Surrogate-model predictions

Compound; Symmetry; Case; Method; Remark; Result
monoclinic Ga2O3; -; tantalum-manganese pair (Ta_Ga–Mn_Ga); surrogate DFT-HSE06; shallow levels aren't counted; transition level ε(+3/+2) measured from the VBM 0.93 eV
Si; -; chlorine-zinc pair (Cl_i–Zn_Si); ML-predicted DFT-HSE06; shallow levels aren't counted; transition level ε(+1/0) measured from the VBM 0.2 eV
HfO2; Pca21; S on O's site next to Sc on Hf's site; ML-DFT-HSE06; shallow levels aren't counted; transition level ε(+3/+1) measured from the VBM 1.7 eV
wurtzite GaN; P63mc; vacancy of N next to interstitial Ga; ML-predicted DFT-HSE06; shallow levels aren't counted; transition level ε(+4/+3) measured from the VBM 0.87 eV